Q: What does ML-HSE06+SOC give for GaSb0.8125As0.1875/InP, (110) orientation, at the in-plane lattice constant of Zn0.4375Cd0.5625Se (remark: this method failed a lab check)?
A: The valence band offset of GaAs0.1875Sb0.8125 with respect to InP is 1.1 eV.

Q: What does ML-r2SCAN+rVV10 give for a PbS (110)/Ag2WS4 (001) (I-42m) junction (remark: this method failed a lab check)?
A: The work of interfacial separation is 0.3 J/m2.